## InBa2SbS5 [#62]
ML-r²SCAN+rVV10 results
electron effective mass along c: 0.81 m_e

## Rb2PbIBrCl2 [P1]
ML-r²SCAN+rVV10 results
electron effective mass along c: 0.77 m_e

## ZnCs2Cl3F [#71]
ML-r²SCAN+rVV10 results
electron effective mass along c: 0.57 m_e

## TiHSeI [#160]
ML-r²SCAN+rVV10 results
electron effective mass along c: 0.93 m_e

## Bi6SnTe10 [#166]
ML-r²SCAN+rVV10 results
electron effective mass along c: 1.22 m_e

## TlBr2Cl [#52]
ML-r²SCAN+rVV10 results
electron effective mass along c: 0.48 m_e

## CrBe7Ag16Ge8S32 [#82]
ML-DFT (r2SCAN) results
electron effective mass along c: 1.45 m_e

## KAlSnSe4 [P-1]
ML-r²SCAN+rVV10 results
electron effective mass along c: 0.68 m_e

## Ag3SeF7 [#36]
ML-DFT (r2SCAN) results
electron effective mass along c: 1.43 m_e

## NiSrLi2O4 [#113]
ML-r²SCAN+U results
electron effective mass along c: 4.0 m_e

## NbO2F [I-4]
ML-DFT (r2SCAN) results
electron effective mass along c: 0.73 m_e

## Cs12Rh3Br16Cl2F3 [Fddd]
ML-r²SCAN+rVV10 results
electron effective mass along c: 10.3 m_e

## LaKO2 [#166]
ML-DFT (r2SCAN) results
electron effective mass along c: 1.12 m_e

## TaCoRa2O6 [#139]
ML-r²SCAN+U results
electron effective mass along c: 6.7 m_e

## RbCaRhCl6 [P312]
ML-r²SCAN+rVV10 results
electron effective mass along c: 10.3 m_e

## Ac4AsP2N [P-1]
ML-r²SCAN+rVV10 results
electron effective mass along c: 0.41 m_e

## MnTl3Br5 [#140]
ML-r²SCAN+U+rVV10 results
electron effective mass along c: 1.13 m_e

## Rb2Pb2BiAl [P3m1]
ML-r²SCAN+rVV10 results
electron effective mass along c: 0.83 m_e

## SnCa2Tl3F9 [#164]
ML-DFT (r2SCAN) results
electron effective mass along c: 0.83 m_e

## Ag2Ba2SeSF2 [#4]
ML-DFT (r2SCAN) results
electron effective mass along c: 0.43 m_e

## NbTaMgO6 [#139]
ML-DFT (r2SCAN) results
electron effective mass along c: 1.53 m_e

## LuSrClO6 [#149]
ML-DFT (r2SCAN) results
electron effective mass along c: 0.83 m_e

## AlMgLa3SrO8 [#38]
ML-DFT (r2SCAN) results
electron effective mass along c: 0.73 m_e

## ZnNH2Cl [#51]
ML-r²SCAN+rVV10 results
electron effective mass along c: 0.40 m_e

## Ti2Mg2SrO7 [#44]
ML-DFT (r2SCAN) results
electron effective mass along c: 9.4 m_e

## AgRb4Cl5 [#79]
ML-DFT (r2SCAN) results
electron effective mass along c: 0.47 m_e

## NiAl2PS4 [#82]
ML-DFT (r2SCAN) results
electron effective mass along c: 2.54 m_e

## C4H16Br6B2Sn [#31]
ML-r²SCAN+rVV10 results
electron effective mass along c: 1.06 m_e

## K3Al2P3 [P21/m]
ML-r²SCAN+rVV10 results
electron effective mass along c: 0.68 m_e

## KMnAlF6 [Imma]
ML-r²SCAN+U results
electron effective mass along c: 0.61 m_e

## CrK4Br6 [#1]
ML-r²SCAN+U+rVV10 results
electron effective mass along c: 8.4 m_e

## V2NdCs3O8 [#164]
ML-DFT (r2SCAN) results
electron effective mass along c: 2.76 m_e